Surrogate-model predictions for known or invented materials (not calculations)

Mg4Pd3Zn2 [Imm2] by ML-r²SCAN => interband contribution to ε2 at 1.5 eV 13.3